Estimated by a model fitted to DFT

Formula  Functional  Remark  Interfacial work of separation [J m-2]
film of YZn(110) on Nb5N6(0001)  surrogate r²SCAN+rVV10  -  2.39
film of Cr3Si(111) on SiTe2(0001)  surrogate r²SCAN+rVV10  -  3.31
film of MgB2(0001) on K3OI(110)  surrogate r²SCAN+rVV10  this method failed a lab check: work of separation  0.69
Hf(0001)/molybdenum disilicide-structured WSi2(101)  surrogate r²SCAN+rVV10  this method has passed no lab check, and failed one on pairs that react  4.21
film of YPt3(110) on TaAs(103)  surrogate r²SCAN+rVV10  -  3.23
Fm-3m Li2O(111) on P63mc ZnS(10-10) [4H polytype]  surrogate r²SCAN+rVV10  -  0.51
film of MnO2(110) on Xe(110)  surrogate r²SCAN+rVV10  -  0.41
P-6m2 WC(10-10) on Fdd2 Y3Ge5(001)  surrogate r²SCAN+rVV10  -  2.93
P-62m Pt2Ge(10-10) on Pnma Cr3C(001)  surrogate r²SCAN+rVV10  -  4.96
film of TaAs2(10-1) on Lu2SiO5(20-1)  surrogate r²SCAN+rVV10  this method failed a lab check: work of separation  0.93
Fm-3m Rh2P(111) on F-43m GaAs(111)B  surrogate r²SCAN+rVV10  this method failed a lab check: work of separation  2.18
film of Mo2C(010) on Ta2Se3(10-1)  surrogate r²SCAN+rVV10  -  1.84
film of Mo3B2(201) on LiTl(110)  surrogate r²SCAN+rVV10  -  2.29
film of TlAgTe(001) on GaAsO4(0001)  surrogate r²SCAN+rVV10  -  0.97
Pm-3m FeNi3(110) on P63/mmc InSe(0001)  surrogate r²SCAN+rVV10  this method failed a lab check: work of separation  1.49
P6/mmm SrAg5(0001) on I4/mcm Ta5Si3(110)  surrogate r²SCAN+rVV10  -  2.57
film of LaSn3(110) on ZrTe(11-20)  surrogate r²SCAN+rVV10  -  1.62
Pb(111)/scheelite-structured PbWO4(001)  surrogate r²SCAN+rVV10  this method failed a lab check: a work of adhesion's change between two substrates  0.47
P63/mmc TiSe(10-10) on Pn-3m Ag2O(110)  surrogate r²SCAN+rVV10  this method failed a lab check: work of separation  0.97
Ag(001)/cubic perovskite-structured KTaO3(110)  surrogate r²SCAN+rVV10  this method failed a lab check: a work of adhesion's change between two substrates  0.7
film of BaAgSb(0001) on Bi2Se3(0001)  surrogate r²SCAN+rVV10  -  0.52
film of NbTe4(100) on NaLuS2(0001)  surrogate r²SCAN+rVV10  this method failed a lab check: work of separation  0.36
film of CaMg2As2(10-11) on RbTbS2(10-14)  surrogate r²SCAN+rVV10  -  0.67
film of Ni(100) on BaS(100)  surrogate r²SCAN+rVV10  this method failed a lab check: work of separation  1.25
film of NbSb2(20-1) on PtSi(011)  surrogate r²SCAN+rVV10  -  1.65
film of Be(0001) on CaGeN2(110)  surrogate r²SCAN+rVV10  this method failed a lab check: work of separation  1.65
film of Cd(0001) on Ga2AsP(001) [zincblende (100)]  surrogate r²SCAN+rVV10  this method failed a lab check: work of separation  1.09
film of YGe(001) on WS2(0001)  surrogate r²SCAN+rVV10  this method failed a lab check: work of separation  0.76
film of HfTe3(001) on WC(11-20)  surrogate r²SCAN+rVV10  -  1.33
film of V5Si3(110) on Cr3C(010)  surrogate r²SCAN+rVV10  -  5.61
film of NiB(110) on ThP(100)  surrogate r²SCAN+rVV10  -  2.68
I4/mcm Zr2Si(211) on P-6m2 NbN(10-10)  surrogate r²SCAN+rVV10  -  3.34